Estimates, from a fitted model

For each compound: ML-estimated lattice constant a [nm]; ML-estimated fusion temperature [K]
Yb2Ga10Fe3 (space group P4/mbm): 0.810 1074
Sr2CoSbO6 (space group Fm-3m): 0.633 1911
MgIn3Si (space group I-4m2): 0.6057 621
YbMn2.65Zn12.712Pt3.178In3.46 (space group Fd-3m): 1.049 1153
EuHO (space group P6/m): 0.5328 1347
MgRu1.9Hf0.1O6 (space group P4_2/mnm): 0.4607 1510
TaFeAs (space group F-43m): 0.5711 1957
YbCd2Bi (space group Fm-3m): 0.5299 988
ScB2Pt2C (space group I4/mmm): 0.3611 2030
half-Heusler GdNiSb: 0.6223 1697
Ag0.8In0.2 (space group Fm-3m): 0.638 969
LaMn4Al8 (space group I4/mmm): 0.932 1540
SbNiO (space group P2_13): 0.5739 1372
YbCuP (space group P63/mmc): 0.4039 1527
Na2TlVF6 (space group Fm-3m): 0.760 1022
K7PO6 (space group R3): 1.023 1023
Cr2Cu3Ge3O12 (space group Ia-3d): 1.034 1663
Ho3Mg0.5Ge0.04Si0.96S7 (space group P6_3): 0.997 1577
Nb2P0.45SC0.55 (space group P6_3/mmc): 0.3439 2274
O16Ru5Tl11 (space group P4_232): 0.687 998
YbTa (space group Im-3m): 0.3943 1661
Li2Mn3VO8 (space group Fd-3m): 0.811 1466
Ba3Sc2O5F2 (space group I4/mmm): 0.4080 1959
CoTe7Sb4 (space group P-3m1): 0.4393 827
Cu14Mn (space group P3m1): 0.6126 1214
Ta2VN3 (space group P6_3/mcm): 0.3782 2659
CdPCeO (space group P4/nmm): 0.4083 1827
MgCsSiO3F (space group P-62m): 0.645 1501
Mg3Pd2 (space group Fm-3m): 0.800 1174
LiEu2CBr3N2 (space group Fd-3m): 0.843 999
SrTa2Cu3O9 (space group P-3m1): 0.5293 1749
FeGdMgCuO5 (space group P4/mmm): 0.3692 1733